monoclinic Sn2GeTe6Se3S3 (No. 14) | ML-r2SCAN+rVV10 | mean lattice thermal conductivity with one isotope of each element at 300 K by the Boltzmann equation in r2SCAN: 0.59 W/(m K)
tetragonal SrWO4 (No. 88), Sr-site Y (YSr), in the growth that favours it most | ML-r2SCAN with HSE06 band edges (remark: further charges may be stable) | formation energy with Fermi level in mid gap: -0.96 eV